Approximate values from a learned model for possibly hypothetical materials.

| crystal | symmetry | case | theory | remark | result |
|---|---|---|---|---|---|
| hexagonal NaCdBr3 | No. 194 | point defect Br_i | ML-HSE06 | further charges may be stable | (0/-) thermodynamic transition level below the conduction band edge 2.23 eV |
| hexagonal Ca6NiMoPt3Rh3 | No. 189 | - | ML-r2SCAN | - | average interband dielectric loss factor ε″ over the 800–2500 nm band 32.2 |
| Ga6PtSe3S5 | P-1 | at 300 K | ML-r2SCAN | - | heat-capacity-weighted anharmonic linewidth (% of frequency) 0.99 |
| monoclinic Au2Pt2GaGe3 | No. 8 | - | ML-r2SCAN | - | absorptive part of the interband relative permittivity at 1.5 eV 30.5 |